{"compound": "LaO4V", "space_group": "P2_1", "method": "ML-r2SCAN", "optical permittivity ε_opt": 4.3}
{"compound": "Fe9Lu2Y", "space_group": "I4mm", "method": "ML-r2SCAN", "estimated energy gap [eV]": 0.0}
{"compound": "As2Cd", "space_group": "I4_122", "system": "Te dopant on an As site", "method": "ML-HSE06", "remark": "further charges may be stable", "(0/+1) CTL above the VBM [eV]": 0.9}
{"compound": "a-B2O3-Ga2O3-ZrO2 (34.7 mol% ZrO2 and 28.9 mol% Ga2O3, balance B2O3)", "method": "ML-r2SCAN", "remark": "a learned potential made the glass", "static dielectric constant": 10}
{"compound": "Au3Pd12Ru", "space_group": "P4/mmm", "method": "ML-r2SCAN", "unscreened plasma frequency [eV]": 4.2}
{"compound": "AlZn2GaCu4", "space_group": "Pmmn", "system": "(100) surface", "method": "ML-r2SCAN", "WF [eV]": 4.7}
{"compound": "amorphous K95Sr5 oxide", "method": "ML-r²SCAN+rVV10", "remark": "a learned potential made the glass", "mass per unit volume [g/cm³]": 3.1}
{"compound": "Hf5N4", "space_group": "I4/m", "method": "ML-r2SCAN", "E_form [eV per atom]": -1.7}
{"compound": "MoB2 (10-11) (R-3m)/V2O5 (001) (P2_1/m) interface", "method": "ML-r²SCAN+rVV10", "remark": "this method failed a lab check", "work of separation [J/m2]": 2.2}
{"compound": "fcc Pd", "system": "dilute-limit Ir incorporation", "method": "ML-r2SCAN", "enthalpy of solution from the pure element [eV]": 0.5}
{"compound": "Mg4P6N12Se", "space_group": "I-43m", "system": "interstitial N, in the growth that favours it most", "method": "ML-r²SCAN with HSE06 band edges", "remark": "further charges may be stable", "formation energy with the Fermi level at midgap [eV]": 4.3}
{"compound": "CoTe6O13", "space_group": "P-1", "method": "ML-r²SCAN+U and HSE06", "optical permittivity ε_opt": 4.6}